Compound  Space group  Functional  Plasma frequency [eV]
monoclinic At1 Ba2 N2  C2/c  ML-r2SCAN+rVV10  1.2
tetragonal Hf-Fe-Ag compound Hf5Fe4Ag  P4/mmm  ML-r²SCAN  3.3
ScZnGa10PdRh2  P4mm  ML-r²SCAN  4.7
cubic Nb7MoC8 (niobium molybdenum carbide)  Fm-3m  ML-r²SCAN  5.6
orthorhombic Ba-Ag-Au compound Ba2Ag2Au  Amm2  ML-r²SCAN  3.3
cubic In1 Mg4 Pd6 Sb4  P-43m  ML-r2SCAN+rVV10  5.4
trigonal Ca1 Ge2 Pd3 Rh5 Sc1 Zn6  P3m1  ML-r²SCAN  4.0
tetragonal Y-Rh-Sn compound YRh5Sn2  P4mm  ML-r²SCAN  2.8
LiZrSe2  P-3m1  ML-r²SCAN  3.9
orthorhombic In1 Mg2 Mn3 Sc3 Si7  Cmcm  ML-r²SCAN  1.8
trigonal C1 Ge2 Ti6  P-3m1  ML-r²SCAN  2.3
monoclinic Ag3 Pd3 Si1 Ti24 Zn9  C2/m  ML-r²SCAN  1.7